Rough figures, taken from calculations and perturbed at random

An O dopant on an As site neighboring the As vacancy (O_As–V_As) in GaAs was studied in approximate HSE06 (remark: the host may rearrange around O_As–v_As(0); O_As–v_As(-2) can rearrange into a lower defect; the host may rearrange around O_As–v_As(-2); O_As–v_As can rearrange into a lower defect), where its transition level (0/-2) below E_c equals 0.24 eV.